ML-r²SCAN+rVV10 gives amorphous Sb33S9Se58 (remark: a learned potential made the glass) a density of 4.97 g/cm³.
ML-r²SCAN+rVV10 gives a-SiZrPOx (Si:Zr:P = 81:13:6) (remark: a learned potential made the glass) a density of 2.54 g/cm³.
ML-r²SCAN+rVV10 gives amorphous Bi42K27Na17B14 oxide (remark: a learned potential made the glass) a density of 5.56 g/cm³.
ML-r²SCAN+rVV10 gives amorphous Ti77Ta11Hf12 oxide (remark: a learned potential made the glass) a density of 5.21 g/cm³.
ML-r²SCAN+rVV10 predicts that a-Nb–Se–S (14 at.% Nb, 31 at.% Se and 55 at.% S) (remark: a learned potential made the glass) has a density of 3.26 g/cm³.
ML-r²SCAN+rVV10 gives amorphous Y63Al37 oxide (remark: a learned potential made the glass) a density of 4.51 g/cm³.
ML-r²SCAN+rVV10 predicts that amorphous Al39Hf30Ti20Nb11 oxide (remark: a learned potential made the glass) has a density of 5.70 g/cm³.
ML-r²SCAN+rVV10 gives a-Zr–In–Ge–Se (66 at.% Zr, 16 at.% In, 11 at.% Ge and 7 at.% Se) (remark: a learned potential made the glass) a density of 6.67 g/cm³.
ML-r²SCAN+rVV10 predicts that amorphous titanium germanium oxide (Ti₀.₈₇Ge₀.₁₃O₂) (remark: a learned potential made the glass) has a density of 3.95 g/cm³.
ML-r²SCAN+rVV10 predicts that amorphous Ni60Ti21Hf19 oxide (remark: a learned potential made the glass) has a density of 6.40 g/cm³.
ML-r²SCAN+rVV10 gives a-SiSrGeMgOx (Si:Sr:Ge:Mg = 57:30:7:6) (remark: a learned potential made the glass) a density of 3.27 g/cm³.
ML-r²SCAN+rVV10 gives a-Ge–As–Se (6 at.% Ge, 63 at.% As and 31 at.% Se) (remark: a learned potential made the glass) a density of 4.56 g/cm³.